Learned estimates of DFT results for real and hypothetical materials (not calculations)

## Au2Si4S11 [P4]
ML-r²SCAN+rVV10 results
remark: without LO-TO splitting
highest optical phonon frequency at Γ: 636 cm⁻¹

## Mg4SnAs4 [P42/nmc]
ML-r²SCAN+rVV10 results
remark: without LO-TO splitting
highest optical phonon frequency at Γ: 311 cm⁻¹